Learned estimates of DFT results for materials that may not exist.

the yttrium silver sulfide YAg₃S₃ in R-3, rhombohedral was studied in ML-r2SCAN shifted to the HSE06 gap, where its α_dir(589 nm) equals 1.1 per μm. Within ML-r2SCAN+U shifted to the HSE06 gap, BO₄W in I4₁/a, tetragonal is found to have an α_dir(589 nm) of 0.1 per μm. Within ML-r2SCAN shifted to the HSE06 gap, BInO₆W in P2₁, monoclinic is found to have an α_dir(589 nm) of 0.0 per μm. Within ML-r2SCAN+rVV10 shifted to the HSE06 gap, SrZn3S4 in I-42m is found to have an α_dir(589 nm) of 0.0 per μm. Li₃O₆PdSb in C2, monoclinic was studied in ML-r2SCAN+U shifted to the HSE06 gap, where its α_dir(589 nm) equals 0.0 per μm. Within ML-r2SCAN shifted to the HSE06 gap, P₂Se₇W in Cc, monoclinic is found to have an α_dir(589 nm) of 9.6 per μm. Within ML-r2SCAN+rVV10 shifted to the HSE06 gap, Br₄Cl₂H₂K₅S₂ in P-1, triclinic is found to have an α_dir(589 nm) of 0.0 per μm. the barium molybdenum nitride BaMoN₃ in C2/m, monoclinic was studied in ML-r2SCAN shifted to the HSE06 gap, where its α_dir(589 nm) equals 16.9 per μm. the thallium copper iodide TlCu₂I₃ in Cmcm, orthorhombic was studied in ML-r2SCAN+rVV10 shifted to the HSE06 gap, where its α_dir(589 nm) equals 0.0 per μm. H₂₆InN₁₄O₂₀Se₂ in P-1, triclinic was studied in ML-r2SCAN+rVV10 shifted to the HSE06 gap, where its α_dir(589 nm) equals 0.0 per μm. Within ML-r2SCAN+rVV10 shifted to the HSE06 gap, the cesium rubidium lithium phosphide CsRbLi₄P₂ in Pmm2, orthorhombic is found to have an α_dir(589 nm) of 1.8 per μm. the lithium iron fluoride LiFe₂F₇ in P2₁/c, monoclinic was studied in ML-r2SCAN+U shifted to the HSE06 gap, where its α_dir(589 nm) equals 0.0 per μm. the silver chromium tungsten selenide AgCrWSe₆ in Cc, monoclinic was studied in ML-r2SCAN shifted to the HSE06 gap, where its α_dir(589 nm) equals 22.2 per μm. the potassium rubidium zinc bromide KRbZnBr₄ in P2₁/m, monoclinic was studied in ML-r2SCAN+rVV10 shifted to the HSE06 gap, where its α_dir(589 nm) equals 0.0 per μm. C₁₂H₈CoClN₄ in P-1, triclinic was studied in ML-r2SCAN+rVV10 shifted to the HSE06 gap, where its α_dir(589 nm) equals 0.0 per μm. the sodium strontium fluoride Na₃Sr₂F₇ in I4₁/a, tetragonal was studied in ML-r2SCAN shifted to the HSE06 gap, where its α_dir(589 nm) equals 0.0 per μm. K6LaTh3Cl21 in P21/c was studied in ML-r2SCAN+rVV10 shifted to the HSE06 gap, where its α_dir(589 nm) equals 0.0 per μm. the cesium potassium chloride CsKCl₂ in C2/m, monoclinic was studied in ML-r2SCAN shifted to the HSE06 gap, where its α_dir(589 nm) equals 0.0 per μm. K₄MgP₂S₈ in P-1, triclinic was studied in ML-r2SCAN+rVV10 shifted to the HSE06 gap, where its α_dir(589 nm) equals 0.0 per μm. the potassium uranium oxide K₂UO₄ in Pbca, orthorhombic was studied in ML-r2SCAN shifted to the HSE06 gap + spin-orbit coupling, where its α_dir(589 nm) equals 0.0 per μm. the lanthanum thulium chromium sulfide La₃TmCrS₇ in P1, triclinic was studied in ML-r2SCAN shifted to the HSE06 gap, where its α_dir(589 nm) equals 1.9 per μm. As₂BaBe₃Bi₂Sr₂ in P-1, triclinic was studied in ML-r2SCAN+rVV10 shifted to the HSE06 gap, where its α_dir(589 nm) equals 15.1 per μm. Within ML-r2SCAN shifted to the HSE06 gap, O₃SeSr in P2₁/c, monoclinic is found to have an α_dir(589 nm) of 0.0 per μm. the cesium lanthanum bismuth sulfide Cs₂LaBiS₄ in P2/m, monoclinic was studied in ML-r2SCAN+rVV10 shifted to the HSE06 gap, where its α_dir(589 nm) equals 0.0 per μm.